# Values estimated by a neural network for known or invented materials (not simulated directly)

Q: What does ML-DFT-PBEsol give for a (02-21) slab of Re2Mo2N [R-3m]?
A: The work function φ is 4.57 eV.

Q: What does ML-DFT-r2SCAN give for S47Sb23Te20Ge10 glass (remark: a learned potential made the glass)?
A: The total dielectric constant (electronic + ionic) is 19.1.

Q: What does ML-r²SCAN+D4 give for a (-122) slab of Au8Na7KS16 [P1]?
A: The ionization potential (IP) is 5.15 eV.

Task: estimate the ML model of the study of adsorption in HSE06 (starting from r²SCAN's structures) result for the (112) surface of Ni2B [I4/mcm].
Answer: HSE06 adsorption energy of H -0.66 eV

Task: estimate the ML-DFT-r2SCAN result for an isolated La impurity in Fe [Pm-3n].
Answer: impurity solution energy relative to its pure element 3.58 eV

Q: What does ML-DFT-r2SCAN give for ThNaCsF6 [Pmmm]?
A: The bulk modulus B0 is 42.7 GPa.

Task: estimate the ML-DFT-r2SCAN result for a (001) slab of InPd [P4/mmm].
Answer: γ_surf 1.23 J/m2

Task: estimate the ML-DFT-r2SCAN result for the (211) surface of W2CrMn5B2 [P4/mbm].
Answer: work function φ 4.44 eV

Task: estimate the ML-r²SCAN+rVV10 result for Au6KLi3S5 [P31m].
Answer: electron effective mass m* 0.51 m_0

Task: estimate the ML-DFT-r2SCAN result for MoNi2Cr3Mn3Ti3 [Cm].
Answer: bulk modulus B0 124 GPa

Q: What does ML-r²SCAN+rVV10 give for P8H6Br2Cu2N4 [P21/c]?
A: The electron effective mass m* is 2.26 m_0.

Task: estimate the ML-r²SCAN on a learned potential's paths result for Cd interstitial migration in CdBe2Yb2Sr2Ge4 [P4/mbm] (path: the easiest).
Answer: activation barrier for hopping 0.23 eV

Q: What does ML-DFT-r2SCAN give for InNi2Tb2 [P4/mbm]?
A: The bulk resistivity at room temperature is 32.1 μΩ-cm.

Task: estimate the ML-r²SCAN+rVV10 with HSE06 band edges result for the interface between Ta(110) and andalusite-structured Al2SiO5(001).
Answer: n-type barrier height 3.04 eV

Q: What does ML-r²SCAN+rVV10 give for Pm-3m ScAl3(110) on F-43m CdSe(110) (remark: this method failed a lab check)?
A: The work of interfacial separation is 1.38 J/m2.

Q: What does ML-r²SCAN+rVV10 give for a (11-1) slab of BiSr4AsI2 [P2/m]?
A: The ionization potential (IP) is 3.71 eV.